Estimates, from a fitted model

# ML-estimated energy gap [eV]
OAg0.1Au0.9 is 1.14
SnO0.9F0.1 is 1.78
Cs2(N3)I is 4.75
In1.66Zn0.34O3 is 3.24
Ba2As0.95Sb1.05S5 is 1.94
Cd6As0.7P6.3 is 1.03
La2 O6 Zn3 is 3.84
AgGa0.73Al0.27Se2 is 2.00